Please note that all values here are machine-learned estimates of the indicated method's results, not actual calculations or measurements. Some random noise has been added.

Using estimated HSE, we find that the pair binding energy for the centre in 1L MoTe2 resulting from the capture of an extra Li atom on the monolayer by a single Te vacancy (remark: all defects neutral) is 1.9 eV.
The estimated HSE binding energy (positive if they attract) (between neutral defects) for Ni on Ge's site next to P on Ge's site in zinc-blende SiGe (F-43m, an ordered alloy) is 1.30 eV.
We consider Au on Si's site next to Pd on Si's site in diamond cubic Si (Fd-3m), for which the estimated HSE Eb (energy cost of separating the pair) for neutral defects is about 0.68 eV.
Estimated HSE | the Hf$_\text{i}$–F$_\text{i}$ pair in α-quartz germanium dioxide (P3$_1$21) | binding energy (positive if they attract) (between neutral defects) | 4.52 eV
Next is carbon on the oxygen site neighboring fluorine on the oxygen site in rutile (titania), where estimated HSE puts the binding energy (positive if they attract) (between neutral defects) at 1.6 eV.
Using estimated HSE, we find that the pairing energy for neutral pair from neutral constituents (positive if bound) for a nearest-neighbor B_Ga–Oᵢ pair in IGZO (InGaZnO₄) (P2/m, no. 10, an ordered alloy) is about 1.1 eV.
We consider the Ru_i defect attached to the vacancy-centred S2V cluster in Si, for which the estimated HSE attachment energy (one extra neutral interstitial joining a neutral cluster, positive if bound) is 1.80 eV.
Estimated r2SCAN+rVV10 predicts the relaxed separation work (lower of the values for leaving the impurity on the film or on the substrate) for Pd(111) on MoB2(10-14) (rhombohedral MoB2 type) with C impurities at 7.1e14 cm⁻² trapped beneath the film (remark: this method has passed no lab check, and failed one on pairs that react) to be 3.2 J/m2.
We report the estimated HSE trap binding energy (last interstitial only, all species neutral, positive if trapped) for the Ni interstitial trapped by a cluster of three Al substituted next to a vacancy in Si as 2.2 eV.
The short answer is that the estimated r2SCAN+rVV10 relaxed film-substrate work of separation for TiN(001) in contact with MgO(110) (rock salt type) across an interface containing 8.0 C atoms per square nanometre (remark: this method failed a lab check: a work of adhesion's change between two substrates) is about 1.52 J/m2.
What does estimated HSE give for the association energy (neutral defects, > 0 is attractive) of a pair made of an O-site vacancy and an As substitutional on O (V_O–As_O) in theta-alumina? about 2.6 eV.
The estimated r²SCAN prediction for the segregation energy (final minus initial energy as the dopant leaves the semiconductor interior for the best interface site) of substitutional Sn on the Si site located at the Si(001)/HfNi2Si2 (relaxed from COD 1539240) boundary (remark: an idealized interface) is 0.02 eV.
With estimated r²SCAN, the segregation energy for one Be atom in place of a host Si atom at the buried interface of NbAu2-covered Si(111) (remark: an idealized interface) is -1.79 eV.
[estimated r²SCAN] The segregation energy (energy change on moving the dopant from inside the semiconductor to its most stable interface site) for one B atom in an interstitial position at the Y3Si5/Ge(111) interface (remark: an idealized interface) is about -3.34 eV.
Within estimated HSE, the total complex binding energy (summed formation energies of the neutral constituents minus that of the neutral cluster) for the vacancy-centred N2Mg2V cluster in Si-I comes to 7.1 eV.
Entry for the Ru(0001)/HfO2(001) (baddeleyite structure) interface with 3.8e14 O atoms per square centimetre (remark: this method failed a lab check: a work of adhesion's change between two substrates): estimated r2SCAN+rVV10 relaxed separation work (lower of the values for leaving the impurity on the film or on the substrate) = 1.9 J/m2.
Density functional theory with estimated r2SCAN+rVV10 puts the work of adhesion (energy per area to part the interface into relaxed surfaces, leaving the impurity where the energy is lower) for OsO2(110) (rutile type) coated with Ru(0001), with 8.3 atoms of F per square nanometre at the boundary (remark: this method has passed no lab check, and failed one on pairs that react) at 2.1 J/m2.
With exchange and correlation described by estimated HSE, the binding energy of the complex for neutral pair from neutral constituents (> 0 is attractive) for Ti on Ge's site next to interstitial N in diamond-cubic Ge (Fd-3m) is 2.58 eV.
